| formula | symmetry | case | functional | remark | result |
|---|---|---|---|---|---|
| VCrSe4 | C2/m | - | ML-r2SCAN+rVV10 | - | N(E_F) with SOC 0.36 per eV per atom |
| Hf7Rh8V3Zn6 | P3m1 | - | ML-DFT (r2SCAN) | - | ratio of bulk modulus to shear modulus 2.7 |
| Rb2UO2F4 | C2/m | - | ML-DFT (r2SCAN) | - | cohesive energy of the solid 5.1 eV per atom |
| CTi3W | C2/m | - | ML-DFT (r2SCAN) | - | R_min at the reflectivity dip 46 % |
| AlHfO6V | Pc | - | ML-DFT (r2SCAN) | - | density 6.5 g/cm³ |
| BaCdS2 | Pnma | - | ML-r2SCAN+rVV10 and r2SCAN | - | ΣI_IR 1428 km/mol |
| P2_1/m HfS3(001)/Fm-3m PbTe(100) interface | - | - | ML-r2SCAN+rVV10 with HSE06 band edges | - | band offset CBM(HfS3) − CBM(PbTe) -0.2 eV |
| C2H4Mg8O6 | P-1 | - | ML-r2SCAN+rVV10 shifted to the HSE06 gap | - | static electronic birefringence 0.06 |
| Pt3ScZn4 | I4/mmm | - | ML-DFT (r2SCAN) | - | absorptive part of the interband relative permittivity at 5 eV 7.9 |
| K4La2BePo4O2 | Ibam | - | ML-r2SCAN+rVV10 | - | atomic volume 31 Å³ per atom |
| C14H12Ag2Sr2O4 | C2/c | - | ML-r2SCAN+rVV10 shifted to the HSE06 gap | - | RI (long-wavelength limit) 1.8 |
| SrCaPtO3 | C2/m | - | ML-DFT (r2SCAN) | - | estimated band gap in the presence of spin-orbit coupling 0.9 eV |
| RbSi6 | P6_3/mmc | - | ML-DFT (r2SCAN) | - | figure of merit ρλ along the optimal transport axis 13 ×10⁻¹⁶ Ω m² |
| Ga2IrMg5Ni | P-42m | - | ML-DFT (r2SCAN) | - | estimated band gap in the presence of spin-orbit coupling 0.0 eV |
| P6/mmm TaB2(10-11) contact on Pnna GeAsSe(001), coincidence cell 2 | - | - | ML-r2SCAN+rVV10 with HSE06 band edges | this method failed a lab check | Schottky barrier Φ_p 1.5 eV |
| Ag3Cl6InK2 | C2/m | - | ML-r2SCAN+rVV10 | - | spin-orbit-corrected formation energy per atom -1.2 eV per atom |
| H4I3NSn | Pnma | - | ML-r2SCAN shifted to the HSE06 gap + spin-orbit coupling | - | coefficient of direct absorption for 589 nm light 1 per μm |
| SiSr | Pbam | - | ML-DFT (r2SCAN) | - | Q_LSP (−ε′/ε″) at 633 nm 0.0 |
| AgCl6HfLi | P-31c | - | ML-r2SCAN shifted to the HSE06 gap | - | V-number 27 |
| AcAl3O6 | C2/m | - | ML-r2SCAN+U shifted to the HSE06 gap | - | static electronic birefringence 0.020 |
| CuKLa2Se4 | Cmcm | evaluated at temperature T = 300 K | ML-DFT (r2SCAN) | - | κ_lat 1.6 W/mK |
| O9Sr3Te2 | R-3c | - | ML-r2SCAN shifted to the HSE06 gap | - | n_⊥c (λ = 589 nm) 1.9 |
| CuO6TeW | P2_12_12 | - | ML-r2SCAN+U+rVV10 | - | estimated E_g (direct) 2.1 eV |
| Bi5Ga | Cmmm | - | ML-DFT (r2SCAN) | - | stiffness coefficient c11 65 GPa |